Estimates, from a fitted model

# ML-estimated atomic volume [Å³]; ML-estimated enthalpy of formation [eV atom⁻¹]; ML-estimated highest phonon frequency [cm⁻¹]
BrGdO9P2: 14.17, -2.16, 1191
AsBaNaO4 (No. 33): 15.23, -2.40, 878
B6Cl13H11P2Zn6: 18.12, -0.77, 2162
Nd2Ge2O7 (neodymium pyrogermanate): 13.26, -2.90, 843
Al3F3H14O15Sb2: 8.72, -1.77, 3238
IrS6Sr2Tb: 22.0, -1.68, 382
Ca0.99Sr0.01TeO3: 16.94, -2.18, 754
Na0.79Li0.21VO3: 13.62, -2.40, 999
I2O3TeZn2: 23.3, -1.18, 731
CsK2O8P2Y: 15.70, -2.94, 1111
AgHg2Br5: 30.4, -0.57, 212
AlNdO7Si2: 11.77, -3.44, 1096
AlTe8H6N2O4F3: 17.34, -0.89, 1998
Cr2Zn17: 14.69, -0.07, 241
Cd0.44Mg0.56O: 10.94, -2.29, 507
CsH12C4O2S2I3: 16.26, -0.40, 2981
Be3V2Zn3Se4O19: 12.92, -1.81, 1038
Cr7Rh2Te2: 15.06, -0.16, 281
Zr6Ga2Fe: 20.0, -0.43, 239
Al3Ni9Ge4: 12.43, -0.47, 373
B2CaFKO6Sr2: 13.78, -3.15, 1329
FH2LiO5SnZr2: 12.36, -2.53, 1712
AlAs8Ta4: 18.18, -0.51, 359
CZn2: 11.80, 0.15, 438
C6CrK2LiN6: 17.47, -0.19, 2130
CaNiSi: 19.12, -0.56, 343
CCs3O8Si: 19.01, -1.74, 1367
Mn5O7.4S0.6: 11.76, -2.01, 851
CaHfO7Ti2: 11.51, -3.49, 861
Al2Bi2K2O7: 17.00, -2.26, 833
BrKMo2S4: 22.4, -1.02, 467
Na4NiO6Se: 12.15, -1.63, 761